Approximate values from a learned model for possibly hypothetical materials (not calculations):

[ML-DFT-r2SCAN] Zn2OF2(0001) surface (#164): ionization energy = 7.7 eV
[ML-HSE06+SOC] InAlSb (In fraction 0.375)/InGaAs (In fraction 0.875) interface, strained to Al0.5625Ga0.4375Sb (110) (remark: this method failed a lab check): VBO (first layer relative to the second layer) = 0.4 eV
[ML-r2SCAN+U] SnF2 (#136): effective mass of a hole (m*h) = 1.2 m0
[ML-DFT-r2SCAN] NiGaSi (#216): K0 = 148 GPa
[ML-r2SCAN with HSE06 band edges] ScIn3/Ge(001) stack (remark: this method failed a lab check): φBn = 0.2 eV
[ML-r2SCAN+rVV10] TaSe3(10-1) on a trigonal SiO2(01-11) substrate (remark: this method failed a lab check): work of separation W_sep = 0.4 J/m²
[ML-r2SCAN with hybrid band edges] a-Y0.6Dy0.4O1.5/Ge heterojunction (remark: a learned potential made the glass; this method failed a lab check; 4f levels left out): CBO (insulator relative to the semiconductor) = 2.5 eV
[ML-r2SCAN with HSE06's shift] amorphous Ge8Sb59Te12S21 (at.%) (remark: a learned potential made the glass; this method failed a lab check): predicted Eg (Tauc) = 0.4 eV
[ML-DFT-r2SCAN] Sr2Au6Ge3 (P-62m): Drude plasma energy ħΩ_p = 3.8 eV
[ML-r2SCAN+rVV10] double-layer HgAsSe3 (remark: this method failed a lab check): ideal work of separation = 0.29 J/m²
[ML-r2SCAN+rVV10 with HSE06 band edges] Pb(001) deposited on CaZrO3(001): φBn = 1.9 eV
[ML-DFT-HSE06] Rb3Li3Lu2P4O16 (#42): electronic part of the relative permittivity (εel) = 2.6
[ML-DFT-r2SCAN] Li6Ir2Pd (#164): Drude plasma energy ħΩ_p = 4.7 eV
[ML-r2SCAN+rVV10 with HSE06 band edges] CaSnS3 (Pnma), Li on Ca's site, in the growth that favours it most (remark: further charges may be stable): formation energy (EF = Eg/2) = 0.7 eV
[ML-r2SCAN+rVV10] amorphous Al47Si47Mg6 oxide (remark: a learned potential made the glass): dens. = 2.6 g cm⁻³
[ML-r2SCAN+rVV10] Sn(110) on a CaIn2P2(0001) substrate (remark: this method failed a lab check): work of separation W_sep = 1.6 J/m²
[an ML model of a learned potential] amorphous Si5Sb9Se86 (at.%): dens. = 4.2 g cm⁻³
[ML-r2SCAN+rVV10] K6Ba3Ce3Se4S8 (Imma): isotropic average of the lattice thermal conductivity tensor at 300 K without isotopic disorder (phonon Boltzmann equation, r2SCAN meta-GGA) = 1.8 W/(m·K)
[ML-r2SCAN+D3] amorphous As8Sb33Te16S43 (at.%) (remark: a learned potential made the glass): predicted gap without tail states = 1.5 eV
[ML-DFT-HSE06] AgMg2O(BO3) (#14), V_O⁰ center, O-rich: defect formation energy = 4.4 eV
[ML-r2SCAN+rVV10] Ba6Bi2PS (#14): K0 = 27 GPa
[ML-DFT-HSE06] RbTaC3O9 (#26): predicted band gap Eg = 4.9 eV
[ML-r2SCAN+rVV10] AgMg(110) deposited on α-cristobalite-type SiO2(111) (remark: this method failed a lab check): work of separation W_sep = 1.0 J/m²
[ML-DFT-r2SCAN] Pr2Hf2InSbS10 (#115), at 300 K: isotopically pure κph = 1.3 W/(m·K)
[ML-DFT-r2SCAN] BaSr7Al12O24Se2 (R3m), (12-32) surface: surface energy σ = 1.3 J/m²
[ML-r2SCAN+rVV10 with HSE06 band edges] Cd(0001) deposited on Ca-terminated CaSnO3(010): φBn = 0.7 eV
[ML-r2SCAN+rVV10] KCdSbBr6(2-1-12) surface (#149): surface energy σ = 0.2 J/m²
[ML-DFT-HSE06] Mg4BeS5 (I-4m2), S vacancy (remark: further charges may be stable): trap level Et − Ev (-1/0) = 4.3 eV
[ML-r2SCAN+rVV10] VB(010) on a SrSb2O6(10-11) substrate (remark: this method failed a lab check): work of separation W_sep = 3.5 J/m²
[ML-DFT-r2SCAN] AcAlH6 (#166), temperature: 300: isotropic average of the lattice thermal conductivity tensor at 300 K without isotopic disorder (phonon Boltzmann equation, r2SCAN meta-GGA) = 9 W/(m·K)
[an ML model of a dielectric-dependent hybrid+SOC] Ba0.5Sr0.5TiO3/Sr0.5Ca0.5Sn0.25Ti0.75O3 interface, strained to NaTa0.75Nb0.25O3 (001) (remark: this method failed a lab check): CBO (second layer relative to the first layer) = 0.3 eV
[ML-DFT-r2SCAN] Ga2AlB3 (C2/m), (001) surface: surface energy σ = 0.7 J/m²